Surrogate-model predictions

Pnma YCrO3(001) on Fm-3m Mg2Sn(110) / ML-r2SCAN+rVV10 / work of separation 1.65 J/m²
LaTaO4(100)/CdF2(110) junction / ML-r2SCAN+rVV10 / work of separation 1.96 J/m²
P-62m TaN(10-11) on Fd-3m Bi2Ru2O7(100) / ML-r2SCAN+rVV10 / work of separation 2.35 J/m²
TmAu(111)/ZnTe(110) junction / ML-r2SCAN+rVV10 (remark: this method failed a lab check: work of separation) / work of separation 1.53 J/m²
LaNi2(111)/YSi(010) junction / ML-r2SCAN+rVV10 / work of separation 1.85 J/m²
Im-3m Ir3Ge7(100) on P6/mmm TiB2(10-12) / ML-r2SCAN+rVV10 / work of separation 3.41 J/m²
Pm-3m Sr3SnO(100) on P-3m1 Ho2O2Se(01-11) / ML-r2SCAN+rVV10 (remark: this method failed a lab check: work of separation) / work of separation 1.44 J/m²
HfSi(001)/ZrB2(11-20) junction / ML-r2SCAN+rVV10 / work of separation 2.86 J/m²
Ta(110) on zircon-type HfSiO4(101) / ML-r2SCAN+rVV10 (remark: this method failed a lab check: a work of adhesion's change between two substrates) / work of separation 1.8 J/m²
Nb2AlC(0001)/MgF2(101) junction / ML-r2SCAN+rVV10 (remark: this method failed a lab check: work of separation) / work of separation 1.22 J/m²
P-6m2 NbN(10-11) on I41/amd Sn(100) / ML-r2SCAN+rVV10 / work of separation 2.75 J/m²
P63/mcm Mn5Ge3(10-10) on P4/nmm Ta2Se(001) / ML-r2SCAN+rVV10 / work of separation 0.59 J/m²
Sn(110)/MgAu(110) junction / ML-r2SCAN+rVV10 / work of separation 1.42 J/m²
SrCl2(111)/SrHCl(001) junction / ML-r2SCAN+rVV10 / work of separation 0.28 J/m²
BiPO4(10-10)/HfS2(0001) junction / ML-r2SCAN+rVV10 / work of separation 0.11 J/m²
Ni2In3(0001)/Bi2Ru2O7(100) junction / ML-r2SCAN+rVV10 / work of separation 1.78 J/m²
Pm-3n Mo3Ge(100) on P63/m Nb3Se4(10-10) / ML-r2SCAN+rVV10 / work of separation 2.34 J/m²
Cr(100)/NbTe4(100) junction / ML-r2SCAN+rVV10 / work of separation 1.84 J/m²
PdP2O6(010)/NdSe2(100) junction / ML-r2SCAN+rVV10 / work of separation 0.71 J/m²
Pr2O2Te(103)/CdAs2(100) junction / ML-r2SCAN+rVV10 / work of separation 0.7 J/m²
NdHg(100)/SrCO3(100) junction / ML-r2SCAN+rVV10 (remark: this method failed a lab check: work of separation) / work of separation 0.97 J/m²
HoS(100)/CuSe2(101) junction / ML-r2SCAN+rVV10 / work of separation 1.57 J/m²
Pbcn Mo2C(010) on Pca21 ZrO2(110) / ML-r2SCAN+rVV10 (remark: this method failed a lab check: work of separation) / work of separation 2.57 J/m²
Imma BaPbO3(001) on P42/nmc HfO2(100) / ML-r2SCAN+rVV10 / work of separation 2.21 J/m²
WN(10-10)/SiSe2(010) junction / ML-r2SCAN+rVV10 (remark: this method failed a lab check: work of separation) / work of separation 0.39 J/m²
Cu(111)/Ir3Ge7(110) junction / ML-r2SCAN+rVV10 / work of separation 2.53 J/m²
cubic GeTe(110)/Rb2P3(111) junction / ML-r2SCAN+rVV10 / work of separation 0.49 J/m²
Cmc21 WP2(111) on P6/mmm MgB2(10-10) / ML-r2SCAN+rVV10 / work of separation 3.02 J/m²
NaRhO2(10-14)/ZnF2(100) junction / ML-r2SCAN+rVV10 / work of separation 1.05 J/m²
Fe(110)/TiSi2(010) [Cmcm] junction / ML-r2SCAN+rVV10 / work of separation 4.39 J/m²
R-3m Y2C(0001) on P63/mmc NiSb(10-11) / ML-r2SCAN+rVV10 / work of separation 2.71 J/m²
P213 PtAl(110) on P-6m2 WC(11-20) / ML-r2SCAN+rVV10 / work of separation 4.01 J/m²